Estimated by a model fitted to DFT

| Crystal | Method | Remark | Work of separation [J/m²] |
|---|---|---|---|
| I-42m Cu2CdSiTe4(001) on Pm-3m CsAu(110) | estimated r2SCAN+rVV10 | - | 0.58 |
| Pm-3m Cu3Au(100) on P-421c Pd4S(001) | estimated r2SCAN+rVV10 | - | 3.8 |
| trigonal SiO2 (10-10) grown on Ge2ON2 (110) | estimated r2SCAN+rVV10 | - | 3.31 |
| RuAl (110) grown on Ca (110) | estimated r2SCAN+rVV10 | - | 2.17 |
| TiAl3 (001) grown on Ta2Te3 (20-1) | estimated r2SCAN+rVV10 | - | 1.14 |
| Pm-3m YbPd(111) on P4mm PbTiO3(100) | estimated r2SCAN+rVV10 | this method failed a lab check: work of separation | 2 |
| film of Zr (0001) on HfSi (111) (FeB type) | estimated r2SCAN+rVV10 | this method has passed no lab check, and failed one on pairs that react | 3.56 |
| Pnma K2SO4(001) on Cmc21 Gd3GaO6(110) | estimated r2SCAN+rVV10 | - | 1.16 |
| film of Ir (001) on Al-terminated Nb2AlC (0001) (211 MAX type) | estimated r2SCAN+rVV10 | this method has passed no lab check, and failed one on pairs that react | 5.93 |
| Cu3Au (100) grown on Lu (10-10) | estimated r2SCAN+rVV10 | - | 3.44 |
| film of Pd (111) on Pd2Si (0001) (Fe2P type) | estimated r2SCAN+rVV10 | this method has passed no lab check, and failed one on pairs that react | 3.34 |
| film of Ag (001) on OsO2 (110) (rutile type) | estimated r2SCAN+rVV10 | this method has passed no lab check, and failed one on pairs that react | 1.48 |
| Im-3m W(111) on P6/mmm YCo5(0001) | estimated r2SCAN+rVV10 | - | 5 |
| film of Zn (0001) on TaSi2 (0001) (C40 type) | estimated r2SCAN+rVV10 | this method has passed no lab check, and failed one on pairs that react | 2.19 |
| PtAl (100) grown on LiPb (01-12) | estimated r2SCAN+rVV10 | - | 1.66 |
| Cmcm HfGe2(010) on Pa-3 PdAs2(100) | estimated r2SCAN+rVV10 | - | 2.27 |
| Co2FeAl (110) grown on NaInSe2 (10-14) | estimated r2SCAN+rVV10 | this method failed a lab check: work of separation | 1.26 |
| Fm-3m Al(100) on P42/n Zr3Si(100) | estimated r2SCAN+rVV10 | - | 3.17 |
| hexagonal La (0001) grown on Ag (110) | estimated r2SCAN+rVV10 | - | 2.2 |
| Ca (100) grown on WN (10-12) | estimated r2SCAN+rVV10 | - | 2.32 |
| P4/mbm Ta3B2(100) on Pm-3m TaIr3(110) | estimated r2SCAN+rVV10 | - | 5.59 |
| NbRh3 (110) grown on GaAs (100) | estimated r2SCAN+rVV10 | this method failed a lab check: work of separation | 4 |
| Pt (111) grown on Sn (100) | estimated r2SCAN+rVV10 | - | 3.12 |
| GdSb (100) grown on Co2FeAl (100) | estimated r2SCAN+rVV10 | - | 2.64 |